crystal, functional, n-type barrier height [eV]
Cr(110) on InTaO4(−111) (wolframite structure), ML-r²SCAN+rVV10 with HSE06 band edges, 1.41
CaF₂(110) (fluorite type)/Sn(100) interface, ML-r²SCAN+rVV10 with HSE06 band edges, 4.35
Cd(0001) on WO3(001) (monoclinic tungsten trioxide structure), ML-r²SCAN+rVV10 with HSE06 band edges, 0.30
Sr₂TiO₄(001) (K2NiF4 type)/Pd(001) interface, ML-r²SCAN+rVV10 with HSE06 band edges, 1.27
Ta₂O₅(111) (B-type pentoxide type)/Mg(0001) interface, ML-r²SCAN+rVV10 with HSE06 band edges, 0.47
B₂O₃(01−11) (trigonal boria type)/Fe(110) interface, ML-r²SCAN+rVV10 with HSE06 band edges, 3.29
GaN(10−10) (wurtzite type)/Au(001) interface, ML-r²SCAN+rVV10 with HSE06 band edges, 1.61
TiO2-terminated SrTiO₃(001) (cubic perovskite type)/Zn(0001) interface, ML-r²SCAN+rVV10 with HSE06 band edges, 0.25
LaAlO₃(10−10) (rhombohedral perovskite type)/Ni(111) interface, ML-r²SCAN+rVV10 with HSE06 band edges, 2.02
LaScO₃(100) (orthorhombic perovskite type)/Al₃Sc(111) interface, ML-r²SCAN+rVV10 with HSE06 band edges, 1.80
Nb₂O₅(100) (B-type pentoxide type)/Ni(111) interface, ML-r²SCAN+rVV10 with HSE06 band edges, 0.52
Ca-terminated CaZrO₃(010) (orthorhombic perovskite type)/Au(001) interface, ML-r²SCAN+rVV10 with HSE06 band edges, 2.83
Hf-terminated SrHfO₃(101) (orthorhombic perovskite type)/Pd(111) interface, ML-r²SCAN+rVV10 with HSE06 band edges, 3.32
CoAl(110) on SiO2(100) (rutile structure), ML-r²SCAN+rVV10 with HSE06 band edges, 2.83
Nb(110) on La-ended La2SiO5(010) (X1 oxyorthosilicate structure), ML-r²SCAN+rVV10 with HSE06 band edges, 1.73
Sc₂Si₂O₇(110) (thortveitite type)/Pt₃Sn(111) interface, ML-r²SCAN+rVV10 with HSE06 band edges, 2.49
Nb₂O₅(111) (B-type pentoxide type)/Re(0001) interface, ML-r²SCAN+rVV10 with HSE06 band edges, 0.57
KMgF₃(110) (cubic perovskite type)/Pt(111) interface, ML-r²SCAN+rVV10 with HSE06 band edges, 4.47
Mg-terminated KMgF₃(001) (cubic perovskite type)/Pt₃Sn(111) interface, ML-r²SCAN+rVV10 with HSE06 band edges, 5.10
Na₂O(111) (antifluorite type)/RuAl(110) interface, ML-r²SCAN+rVV10 with HSE06 band edges, 2.46
Bi₂O₃(−101) (bismite type)/CuPd(110) interface, ML-r²SCAN+rVV10 with HSE06 band edges, 1.74
HfSiO₄(100) (zircon type)/Cu(111) interface, ML-r²SCAN+rVV10 with HSE06 band edges, 2.67
CoAl(110) on LaOCl(001) (matlockite structure), ML-r²SCAN+rVV10 with HSE06 band edges, 1.97
ZnWO₄(010) (wolframite type)/Rh(001) interface, ML-r²SCAN+rVV10 with HSE06 band edges, 0.82
In(101) on Y2O3(110) (bixbyite structure), ML-r²SCAN+rVV10 with HSE06 band edges, 1.92
YF₃(010) (β-YF3 type)/Be(0001) interface, ML-r²SCAN+rVV10 with HSE06 band edges, 4.01
HfO₂(210) (polar orthorhombic hafnia structure)/CuAu(101) interface, ML-r²SCAN+rVV10 with HSE06 band edges, 2.97
Sr(111) on LaInO3(100) (orthorhombic perovskite structure), ML-r²SCAN+rVV10 with HSE06 band edges, 0.67
Ti-terminated PbTiO₃(100) (tetragonal perovskite type)/Ta(110) interface, ML-r²SCAN+rVV10 with HSE06 band edges, 0.29
SrSnO₃(001) (orthorhombic perovskite type)/Ta(110) interface, ML-r²SCAN+rVV10 with HSE06 band edges, -0.20
Nb₂O₅(110) (B-type pentoxide type)/Y(0001) interface, ML-r²SCAN+rVV10 with HSE06 band edges, 0.33
ZnF₂(100) (rutile type)/Fe(110) interface, ML-r²SCAN+rVV10 with HSE06 band edges, 1.75